Estimates, from a fitted model

For each compound: ML-estimated bulk modulus [GPa]; ML-estimated highest phonon frequency [wavenumbers]; ML-estimated thermal conductivity [W/(m K)]; ML-estimated enthalpy of formation [eV/atom]; ML-estimated θ_D [kelvin]
Cr2 Mo1 O9 is 25.5 1051 3.64 -1.7 260
C4 Ge1 Rh4 is 213 905 15.9 0.04 430
Ca1 P1 is 58 417 3.99 -1.2 410
LaPdSi is 106 309 5.9 -1.0 240
Hf0.952Sc0.048P2 is 148 425 8.2 -1.0 430
In5 P1 S4 Se8 Zn2 is 36.1 467 1.16 -0.65 210
Ca6La2Se5S4 is 57 289 1.57 -2.3 290
Ca0.873Sr0.097Ti0.52Si1.5O5 is 124 1061 2.68 -3.3 610
Ca1 Co3 Cu3 O12 P2 is 123 1051 2.75 -1.9 480
Ca2 Dy6 O23 Os6 is 177 724 2.41 -2.5 410
GdPd1.36Ru1.64 is 149 243 17.7 -0.42 250
Ba0.92Ni4Sb4.68Sn7.32 is 84 212 16.8 -0.33 260
NbSiSb0.95As0.05 is 145 384 9.3 -0.49 450
C1 Ir1 is 311 750 53 0.21 360
Co1 Mo1 Ni1 Ru1 is 257 268 24.2 -0.05 460
Li4AgH6 (space group R-3c) is 29.7 1510 7.3 -0.22 490
As10 Cr3 Eu2 Fe4 is 85 310 1.95 -0.49 310
Be1 Br2 O6 is 18.8 1005 2.85 -0.52 270
B12 Ba4 Na2 O23 is 38.8 1570 2.00 -2.8 350
Ni1 O1 Sb1 (space group P213) is 128 457 25.6 -0.8 340
Mg0.66Fe0.34O (space group Fm-3m) is 159 497 8.6 -2.5 690
As2 Cs3 In1 is 15.3 206 0.63 -0.57 120
In12 Ru4 Sm1 W3 is 115 257 3.63 -0.14 240
La1 O2 is 146 689 6.0 -3.3 410
Fe0.9Ni0.1 is 146 315 54 -0.01 420
LuGe is 96 202 21.6 -0.9 290
Mg0.49Fe0.483Ti0.0243Zr0.0027O is 157 601 6.1 -2.3 600
Al1 Cr2 N1 is 155 578 11.6 -0.53 610
Co1 Ge3 P3 is 100 395 5.4 -0.25 470
Bi2 Br1 Te1 is 37.1 138 0.67 -0.37 130
Cl3 In3 O7 Rb2 Y2 is 64 661 2.58 -2.5 300
Cl6 Os1 Sn1 is 15.0 370 1.36 -0.8 160